# A fitted model's guesses for materials that may not exist

With ML-r2SCAN+rVV10, we obtain for the (112) surface of CuMg2N2 (I4/mmm) a surface energy γ of 1.29 J m-2.

With ML-r²SCAN, we obtain for the (11-20) face of osmium digermanide (OsGe2) (P6222) a surface energy γ of 1.31 J m-2.

Calculations on a BeSnBi2(001) slab (P4/nmm) with ML-r2SCAN+rVV10 yield a surface energy γ of 0.31 J m-2.

Calculations on a C10H12Br4CoN2(01-1) slab (P-1) with ML-r2SCAN+rVV10 yield a surface energy γ of 0.15 J m-2.

With ML-r²SCAN, we obtain for an AcWB4(120) slab (Pbam) a surface energy γ of 1.94 J m-2.

With ML-r²SCAN, we obtain for the (110) face of sodium orthothioborate (Na3BS3) (C2/c) a surface energy γ of 0.31 J m-2.

With ML-r²SCAN, we obtain for a Ho2Mg2Be14O19(100) slab (Ama2) a surface energy γ of 1.44 J m-2.

With ML-r2SCAN+rVV10, we obtain for an ordered Sn0.5Ge0.5Se0.8S0.2(01-12) slab (R-3m) a surface energy γ of 0.38 J m-2.

Calculations on a ScInS3(001) slab (Fddd) with ML-r²SCAN yield a surface energy γ of 0.42 J m-2.

With ML-r²SCAN, we obtain for the (20-21) surface of SnRhHg (P-62m) a surface energy γ of 0.79 J m-2.

Calculations on a Mn9W12(OH)2S24Br16(112) slab (C2) with ML-r²SCAN yield a surface energy γ of 0.42 J m-2.

Calculations on an ordered K2ZnGe0.5Sn0.5(101) slab (Pmmn) with ML-r²SCAN yield a surface energy γ of 0.28 J m-2.

Calculations on an Y5Cu4Ag(100) slab (P4/mmm) with ML-r²SCAN yield a surface energy γ of 1.39 J m-2.

With ML-r²SCAN, we obtain for a ZrCoNi2(113) slab (P4/mmm) a surface energy γ of 2.31 J m-2.

With ML-r2SCAN+U, we obtain for the (001) surface of BaLaGaRuO6 (Pm) a surface energy γ of 1.12 J m-2.

With ML-r²SCAN, we obtain for a Fe26GeO27(110) slab (F-43m) a surface energy γ of 0.93 J m-2.